Surrogate-model predictions

At the surrogate r2SCAN+rVV10 level, NiB(010) [Cmcm]/FeSe2(101) [Pnnm] (remark: this method failed a lab check: work of separation) shows a work per unit area to separate the interface into two free surfaces of 1.31 J/m2.
At the surrogate r2SCAN+rVV10 level, Ca2PI(10-14) [R-3m]/GaSb(100) [F-43m] shows a work per unit area to separate the interface into two free surfaces of 0.82 J/m2.
At the surrogate r2SCAN+rVV10 level, R-3m LiRhO2(0001) on I-42d CuAlTe2(103) shows a work per unit area to separate the interface into two free surfaces of 0.56 J/m2.
According to surrogate r2SCAN+rVV10, Mo2B(001) [I4/mcm]/ZrSe3(001) [P2_1/m] (remark: this method failed a lab check: work of separation) has a work per unit area to separate the interface into two free surfaces of 2.92 J/m2.
According to surrogate r2SCAN+rVV10, Ta3B2(100) [P4/mbm]/NaF(100) [Fm-3m] (remark: this method failed a lab check: work of separation) has a work per unit area to separate the interface into two free surfaces of 1.05 J/m2.
According to surrogate r2SCAN+rVV10, LaZn5(10-10) [P6/mmm]/MgAl2C2(10-11) [P-3m1] (remark: this method failed a lab check: work of separation) has a work per unit area to separate the interface into two free surfaces of 1.81 J/m2.
According to surrogate r2SCAN+rVV10, CdCl2(0001) [R-3m]/SbI3(0001) [R-3] has a work per unit area to separate the interface into two free surfaces of 0.18 J/m2.
According to surrogate r2SCAN+rVV10, NbGe2(10-10) [P6_222]/AgBr(100) [Fm-3m] (remark: this method failed a lab check: work of separation) has a work per unit area to separate the interface into two free surfaces of 1.34 J/m2.